# Properties predicted by machine learning for possibly hypothetical materials

We ran ML-hybrid DFT (HSE06) on the orthorhombic KInBiSb₂P(001) surface [Pnma, #62] (from the bulk band edges) and found that its ionization potential is 3.82 eV.